# Approximate values from a learned model for real and hypothetical materials (not calculations)

ML-r2SCAN run on Y2Ir5CuH2 in P4/mbm finished: cohesive energy = 5.72 eV/atom
ML-r2SCAN run on YbUPo4 in Imm2 finished: cohesive energy = 3.47 eV/atom
ML-r2SCAN run on Be₂Zr₅N₄ (beryllium zirconium nitride) in P-3m1, No. 164 finished: cohesive energy = 6.51 eV/atom
ML-r²SCAN+rVV10 run on C7H14ClNS2Pu in P-1 finished: cohesive energy = 4.30 eV/atom